Surrogate-model predictions

ML-r²SCAN+rVV10 run on Pm-3m MgPd(100) on Fm-3m Al(100) finished: W_sep = 3.52 J/m2
ML-r²SCAN+rVV10 run on TmIn3(100) (Pm-3m)/Ta(110) (Im-3m) junction finished: W_sep = 3.2 J/m2
ML-r²SCAN+rVV10 run on AlInP2(100) (P-4m2) [zincblende (110)]/K2Te(111) (Fm-3m) junction finished: W_sep = 0.25 J/m2
ML-r²SCAN+rVV10 run on Pt2Si(100) (I4/mmm)/Ti2AlC(0001) (P6_3/mmc) junction finished: W_sep = 4.6 J/m2
ML-r²SCAN+rVV10 run on MgCl2(0001) (P-3m1)/GaN(0001)B (P6_3mc) junction finished: W_sep = 0.26 J/m2
ML-r²SCAN+rVV10 run on AuZn(100) (Pm-3m)/RuO2(101) (P4_2/mnm) junction finished: W_sep = 2.18 J/m2
ML-r²SCAN+rVV10 run on Gd2BiO2(001) (I4/mmm)/SrSe(100) (Fm-3m) junction (remark: this method failed a lab check: work of separation) finished: W_sep = 0.9 J/m2
ML-r²SCAN+rVV10 run on Pm-3m LuPd(100) on P63/mmc InGaO3(10-12) (remark: this method failed a lab check: work of separation) finished: W_sep = 4.48 J/m2
ML-r²SCAN+rVV10 run on NiAl(110) (Pm-3m)/Ti9Se2(100) (Pbam) junction finished: W_sep = 3.5 J/m2
ML-r²SCAN+rVV10 run on Pt2Ge(10-10) (P-62m)/RbTmS2(0001) (R-3m) junction (remark: this method failed a lab check: work of separation) finished: W_sep = 0.41 J/m2
ML-r²SCAN+rVV10 run on Er2O2Se(0001) (P-3m1)/CuAlS2(101) (I-42d) junction finished: W_sep = 0.72 J/m2
ML-r²SCAN+rVV10 run on Ru(0001) (P6_3/mmc)/Lu(10-10) (P6_3/mmc) junction finished: W_sep = 4.27 J/m2